Estimates for ideal, clean interfaces

compound & theory & remark & work of separation [J/m²] \\
\hline
hexagonal HfB$_2$(10$\bar{1}$1) on rhombohedral Al$_4$C$_3$(0001) & ML-r2SCAN+rVV10 & this method failed a lab check: work of separation & 1.79 \\
oP$_{10}$-CrB$_4$(100) on CsCl-type LiTl(100) & ML-r2SCAN+rVV10 & - & 2.78 \\
cubic Pd$_{16}$S$_7$(110) on hexagonal Zr(10$\bar{1}$1) & ML-r2SCAN+rVV10 & - & 4.43 \\
fcc Pt(111) on cubic TiW(100) [bcc (100)] & ML-r2SCAN+rVV10 & - & 5.75 \\
TaN(10$\bar{1}$0) [P$\bar{6}$2m] on C15 LuIr$_2$(110) & ML-r2SCAN+rVV10 & - & 4.05 \\
tetragonal Ba$_2$PbO$_4$(110) on cubic C(110) & ML-r2SCAN+rVV10 & - & 1.79 \\
tetragonal WSi$_2$(110) on orthorhombic InSbS$_3$(001) & ML-r2SCAN+rVV10 & this method failed a lab check: work of separation & 1.01 \\
Os(0001) bonded to LaPO$_4$(010) & ML-r2SCAN+rVV10 & this method failed a lab check: a work of adhesion's change between two substrates & 0.65 \\
cubic TiN(100) on cubic BaNbO$_3$(111) & ML-r2SCAN+rVV10 & - & 1.98 \\
cubic YB$_{12}$(111) on hexagonal Cd(0001) & ML-r2SCAN+rVV10 & - & 1.41 \\
Zn(0001) on Re-ended ReB2(0001) (rhenium diboride structure) & ML-r2SCAN+rVV10 & this method has passed no lab check, and failed one on pairs that react & 3.09 \\
CsCl-type TbZn(110) on hexagonal MnTe(0001) & ML-r2SCAN+rVV10 & this method failed a lab check: work of separation & 1.38 \\
P-3m1 Sm2O2S(0001) on Pnma GeSe(100) & ML-r2SCAN+rVV10 & - & 0.51 \\
cubic FeRh(100) on tetragonal SnO$_2$(100) & ML-r2SCAN+rVV10 & this method failed a lab check: work of separation & 2.97 \\
monoclinic Pd$_7$Se$_2$(001) on hexagonal KSnAs(10$\bar{1}$0) & ML-r2SCAN+rVV10 & this method failed a lab check: work of separation & 1.44 \\
fluorite-type PtIn$_2$(110) on tetragonal Dy$_2$O$_2$Te(102) & ML-r2SCAN+rVV10 & this method failed a lab check: work of separation & 0.83 \\